# Estimates from a network trained on simulations (not calculations)

| Crystal | Space group | Case | Functional | Remark | Result |
|---|---|---|---|---|---|
| Lu2Co(SO4)2(TeO3)2 | P-4, no. 81 | - | ML-r2SCAN+U and HSE06 | - | electronic permittivity 3.2 |
| YB2C14 | Cmmm, no. 65 | - | ML-r2SCAN, quasi-harmonic to first order | - | mean linear thermal expansion at 300 K by r2SCAN 4 10⁻⁶/K |
| C12H11Cl2CdNO3 | P-1, no. 2 | - | ML-r2SCAN+rVV10 | - | formation energy -0.3 eV per atom |
| SrZn2Sb2 | Pnma, no. 62 | - | ML-r2SCAN, quasi-harmonic to first order | - | mean linear thermal expansion at 300 K by r2SCAN 17 10⁻⁶/K |
| Pd2Si (11-21) deposited on BaSi2O5 (100) | - | - | ML-r2SCAN+rVV10 | this method failed a lab check | work of separation 0.4 J/m² |
| melt-quenched amorphous Se-Ge-Te-S (35 at.% Ge, 20 at.% Te and 5 at.% S, balance Se) | - | - | ML-r2SCAN+rVV10 | a learned potential made the glass | density 4.6 g/cm³ |
| Cu10AgMo3Au6 | P-42m, no. 111 | - | ML-DFT-r2SCAN | - | formation energy 0.1 eV per atom |
| BeTiF6 | P-1, no. 2 | (010) surface plane | ML-r2SCAN+U+rVV10 | - | ionization energy 10.3 eV |
| YSc2V3In2O17 | Pbcm, no. 57 | - | ML-DFT-HSE06 | - | electronic permittivity 3.6 |
| Y2FeAl4Ge2 | I4/mmm, no. 139 | - | ML-r2SCAN, quasi-harmonic to first order | - | mean linear thermal expansion at 300 K by r2SCAN 11 10⁻⁶/K |
| Zn3V2MnO10 | P21/c, no. 14 | (010) surface plane | ML-DFT-r2SCAN | - | adsorption energy of COOH by r2SCAN -0.7 eV |
| Pd2GeSb | P21/m, no. 11 | - | ML-DFT-r2SCAN | - | estimated band gap 0.0 eV |
| Y3Bi2C | P-3m1, no. 164 | - | ML-r2SCAN+rVV10 | - | estimated band gap 0.0 eV |
| K2Li4Zn3Si3Se12 | R-3, no. 148 | - | ML-DD-RSH-CAM with spin-orbit coupling | - | estimated band gap 4.0 eV |
| Ca3Zn3Te2O12 | Ia-3d, no. 230 | Li_{Ca} | ML-DFT-HSE06 | further charges may be stable | transition level above valence band (0/-1) 0.8 eV |
| melt-quenched amorphous Sc-Bi-Te-Se (24 at.% Bi, 24 at.% Te and 20 at.% Se, balance Sc) | - | - | ML-r2SCAN with HSE06's shift | a learned potential made the glass; this method failed a lab check | estimated Tauc gap 1.4 eV |